{"compound": "triclinic HfO4Ti(010)", "space_group": "P-1", "system": "from the bulk band edges", "method": "ML-HSE06", "IP [eV]": 8.75}
{"compound": "NaNbO3", "space_group": "Pnma", "system": "(100) surface, from the bulk band edges", "method": "ML-HSE06", "IP [eV]": 7.73}
{"compound": "monoclinic Cr2NiO7(21-1)", "space_group": "C2/c", "system": "from the bulk band edges", "method": "ML-HSE06", "IP [eV]": 9.48}
{"compound": "rhombohedral As2Ni2O8Sr(01-15)", "space_group": "R-3", "system": "from the bulk band edges", "method": "ML-HSE06", "IP [eV]": 8.43}
{"compound": "Ba2VN3", "space_group": "C2/c", "system": "(010) surface, from the bulk band edges", "method": "ML-HSE06", "IP [eV]": 2.46}
{"compound": "tetragonal AlCl4H4N(110)", "space_group": "P4_2/mbc", "system": "from the bulk band edges", "method": "ML-HSE06", "IP [eV]": 8.38}
{"compound": "monoclinic CdO3Zn2(010)", "space_group": "Cc", "system": "from the bulk band edges", "method": "ML-r2SCAN", "IP [eV]": 5.85}
{"compound": "GaIrO3", "space_group": "R-3", "system": "(0001) surface, from the bulk band edges", "method": "ML-r2SCAN", "IP [eV]": 5.29}
{"compound": "tetragonal BO4V(100)", "space_group": "I-4", "system": "from the bulk band edges", "method": "ML-HSE06", "IP [eV]": 10.22}
{"compound": "tetragonal F4MgTl2(301)", "space_group": "I4/mmm", "system": "from the bulk band edges", "method": "ML-HSE06", "IP [eV]": 6.81}
{"compound": "orthorhombic BaBr2·H2O(101)", "space_group": "Pnma", "system": "from the bulk band edges", "method": "ML-HSE06", "IP [eV]": 7.25}
{"compound": "triclinic O16Sc4TeTi4(-112)", "space_group": "P-1", "system": "from the bulk band edges", "method": "ML-r2SCAN", "IP [eV]": 6.46}